Output of a DFT surrogate for real and hypothetical materials:

Crystal; Space group; System; Method; Remark; Result
amorphous indium-arsenic-selenium (24 at.% In, 31 at.% As and 45 at.% Se); -; -; ML-r²SCAN; a learned potential made the glass; static dielectric constant 17.4
Zr6AuCd (201) surface; Pm-3, no. 200; -; ML-r2SCAN+rVV10; -; work function 3.82 eV
Y2Po3; C2/m, no. 12; -; ML-r²SCAN; -; mean lattice thermal conductivity with one isotope of each element at 300 K by the Boltzmann equation in r2SCAN 1.95 W/(m K)
Bi2Mo3Te3; P2_1/m, no. 11; -; ML-r2SCAN+rVV10; -; bulk modulus 32.7 GPa
IrAgAu (114) surface; I4_1/amd, no. 141; -; ML-r²SCAN; -; surface energy 1.26 J/m2
ScGa3O6; P-1, no. 2; Fe_Sc center; an ML model of the study of a defect (r2SCAN, against HSE06's band edges, with one trapped carrier's self-interaction removed); further charges may be stable; defect's formation energy in mid-gap, under the growth that favours it 0.23 eV
titanium; P6_3/mmc, no. 194; La as a dilute alloying solute; ML-r²SCAN; -; heat of solution from its element 1.86 eV
AlCu2NiPt6; I4mm, no. 107; -; ML-r²SCAN; -; estimated band gap 0.00 eV
ZrTe3(001) [P2_1/m]/CaCrO4(101) [I4_1/amd] stack; -; -; ML-r2SCAN+rVV10; this method failed a lab check; work of separation 0.30 J/m²
junction between InAs1−xPx (x = 0.6875) and InAs1−xPx (x = 0.9375) on Ge(110); -; -; ML-HSE06 with spin–orbit coupling; this method failed a lab check; hole barrier from the first layer into the second 0.19 eV
NaScPo2; R-3m; Fe on Sc's site; ML-HSE06; further charges may be stable; transition level above valence band (0/-1) 0.19 eV
arsenic pentoxide; C2/c, no. 15; -; ML-r²SCAN; -; static dielectric constant 11.9